Estimates, from a fitted model

# ML-estimated band gap [electronvolts]; ML-estimated Debye temperature θ_D [kelvin]; ML-estimated nanoindentation hardness [GPa]; ML-estimated heat of formation [eV/atom]
La2Co4C12O13: 3.4 331 4.8 -1.13
CdAgBO3: 2.8 286 3.9 -1.59
Mg0.8Mn0.2O: 4.7 793 7.5 -2.88
NiP0.9As0.1S3: 1.6 243 3.3 -0.43
Tl4CdI5.7F0.3: 2.8 103 0.45 -0.70
Cu0.836Tl0.044Ag0.1InTe2: 1.0 187 1.7 -0.32
CsYCdTe3: 1.8 143 1.3 -1.23
Hg0.99In0.01S: 1.9 138 0.8 -0.27